Crystal; Space group; Case; Functional; Remark; Result
amorphous GaTeSe (atomic ratio Ga:Te:Se = 47:16:37); -; -; ML-r2SCAN with HSE06's shift; "a learned potential made the glass; this method failed a lab check"; predicted optical band gap Eg from the Tauc plot 1.3 eV
HoPS; Pnma, #62; (101) slab; ML-r2SCAN+rVV10; 4f levels left out; valence band maximum below the vacuum level 4.4 eV
erbium lutetium carbide Er₂LuC₂; P2₁/m, #11; -; ML-r²SCAN; -; shear modulus of elasticity 54 GPa
Na3Sc2V3O12; Ia-3d; neutral O vacancy, O-rich; ML-r2SCAN+U; -; formation energy E_f 5.3 eV
Ti6Ru5OsP6; Amm2; -; ML-r²SCAN; -; K0 233 GPa
zinc metatitanate (ZnTiO₃); R-3, #148; -; ML-HSE; -; ε_inf 4.8
Na₂ZrGeO₅; P2₁/c, #14; (100) slab; ML-r²SCAN; -; surface energy σ 0.9 J/m2
magnesium cadmium oxide MgCd₇O₈; P3m1, #156; hydrogen in an interstitial position; ML-r2SCAN with HSE06 band edges; further charges may be stable; donor level (1+/0) above Ev 1.4 eV